Estimates, from a fitted model

# ML-estimated cell parameter c [ångströms]; ML-estimated Young's modulus E [gigapascals]
I-42m Zn0.12Fe0.88Cu2GeSe4, 10.96 66
I4/mmm Y2Hg, 7.60 74
P6$_3$/mmc FeSnN$_2$, 11.21 200
P4/nmm LaSb0.8Bi0.2Te, 10.93 80
P4/mnc Tl$_6$SBr$_4$, 8.42 18
I4/mmm Sr$_{0.74}$La$_{1.26}$NiO$_4$, 14.22 160
P-62m PrInPt, 3.888 90
R$\bar{3}$c LaCo$_{0.8}$Bi$_{0.2}$O$_3$, 18.37 170
P4$_2$/mbc Fe$_{0.36}$Co$_{0.64}$Sb$_2$O$_4$F$_{0.49}$, 7.45 59
I4/mmm Ca2As2Fe3O2, 14.56 120
R-3 PrV6S8, 11.00 130
R3m GaHgSbO, 20.46 51